Machine-learning estimates, not calculations

According to ML-estimated HSE, a carbon interstitial defect complexed with substitutional silver on the zirconium site in monoclinic zirconia has an E_bind (energy released on pairing) for Ag(Zr)′′ + C(i)•••• ⇌ (Ag(Zr)-C(i))•• of 2.89 eV.

According to estimated HSE, Li on Cd's site next to interstitial H in zinc-blende CdTe in F-43m has an E_bind (energy released on pairing) for Li(Cd)′ + H(i)• ⇌ (Li(Cd)-H(i))× of 0.64 eV.

According to estimated HSE, a native gallium interstitial complexed with substitutional arsenic on the phosphorus site in 3C-gallium phosphide has an E_bind (energy released on pairing) for neutral pair from neutral constituents of 0.21 eV.

According to estimated HSE, migration of the nitrogen interstitial in α-quartz germanium dioxide (q = -3) has a migration barrier of 1.6 eV.